Estimates for ideal, clean interfaces

surrogate r2SCAN+rVV10 gives hexagonal Ti₂GaC(0001) with a CrB-type NiB(111) overlayer a work of separation (WoS) of 4.96 J m-2.
surrogate r2SCAN+rVV10 gives orthorhombic PdGe(011) with an orthorhombic Pd₃Te₂(010) overlayer a work of separation (WoS) of 1.92 J m-2.
surrogate r2SCAN+rVV10 predicts that cubic LuMg(110) with a cubic HfRu(110) overlayer has a work of separation (WoS) of 3.31 J m-2.
surrogate r2SCAN+rVV10 predicts that cubic VN(100) with a cubic HfC(100) overlayer has a work of separation (WoS) of 1.95 J m-2.
surrogate r2SCAN+rVV10 gives cubic GaP(110) with a tetragonal Ta₃B₂(110) overlayer (remark: this method failed a lab check: work of separation) a work of separation (WoS) of 2.88 J m-2.
surrogate r2SCAN+rVV10 gives B2 TbMg(100) with a tetragonal Hf₅Te₄(110) overlayer a work of separation (WoS) of 1.85 J m-2.
surrogate r2SCAN+rVV10 gives rhombohedral Bi₃Se₄(0001) with a hexagonal HfB₂(0001) overlayer a work of separation (WoS) of 3.53 J m-2.
surrogate r2SCAN+rVV10 gives NiAl(110)/Nb₂O₅(110) (remark: this method failed a lab check: a work of adhesion's change between two substrates) an interfacial cleavage energy of 0.95 J m-2.
surrogate r2SCAN+rVV10 gives tetragonal Rb₂CaH₄(001) with a CrB-type TaB(001) overlayer (remark: this method failed a lab check: work of separation) a work of separation (WoS) of 1.1 J m-2.
surrogate r2SCAN+rVV10 gives hexagonal PtSn(101̄1) with an orthorhombic ZrTe₅(010) overlayer a work of separation (WoS) of 1.02 J m-2.
surrogate r2SCAN+rVV10 gives hexagonal Zr₅Al₃C(101̄0) with a cubic Fe(100) overlayer a work of separation (WoS) of 4.14 J m-2.
surrogate r2SCAN+rVV10 predicts that tetragonal Sr₂TiO₄(001) with a cubic FeS₂(100) overlayer has a work of separation (WoS) of 0.77 J m-2.
surrogate r2SCAN+rVV10 gives Pt₃Sn(111)/tetragonal zirconia-type HfO₂(101) (remark: this method failed a lab check: a work of adhesion's change between two substrates) an interfacial cleavage energy of 0.94 J m-2.
surrogate r2SCAN+rVV10 gives bcc Li(110) with an A15 Cr₃Si(100) overlayer a work of separation (WoS) of 2.21 J m-2.
surrogate r2SCAN+rVV10 gives rhombohedral Ba₂NF(101̄4) with a monoclinic NdS₂(010) overlayer a work of separation (WoS) of 1.19 J m-2.
surrogate r2SCAN+rVV10 gives Ti(0001)/Mo₂C(111) (remark: this method has passed no lab check, and failed one on pairs that react) an interfacial cleavage energy of 4.9 J m-2.
surrogate r2SCAN+rVV10 gives cubic SrCl₂(111) with a trigonal CaMg₂As₂(101̄1) overlayer a work of separation (WoS) of 0.34 J m-2.
surrogate r2SCAN+rVV10 gives CrB-type TaB(001) with a hexagonal Sr(101̄1) overlayer a work of separation (WoS) of 1.94 J m-2.
surrogate r2SCAN+rVV10 gives cubic PbS(100) with an orthorhombic IrSi(101) overlayer (remark: this method failed a lab check: work of separation) a work of separation (WoS) of 1.31 J m-2.
surrogate r2SCAN+rVV10 gives Nb(110) on YTaO4(010) (M′-fergusonite structure) (remark: this method failed a lab check: a work of adhesion's change between two substrates) an interfacial cleavage energy of 1.53 J m-2.
surrogate r2SCAN+rVV10 predicts that hexagonal ZnO(101̄0) with a trigonal AgScSe₂(101̄0) overlayer has a work of separation (WoS) of 0.85 J m-2.
surrogate r2SCAN+rVV10 predicts that Pm-3n V3Si(100) on Pa-3 MgSe2(100) (remark: this method failed a lab check: work of separation) has a work of separation (WoS) of 3.28 J m-2.
surrogate r2SCAN+rVV10 gives P4/mmm K2PtCl4(001) on R-3c Ga2O3(10-11) a work of separation (WoS) of 0.42 J m-2.
surrogate r2SCAN+rVV10 predicts that tetragonal ZrO₂(100) with a rhombohedral ZnTiO₃(101̄4) overlayer has a work of separation (WoS) of 1.73 J m-2.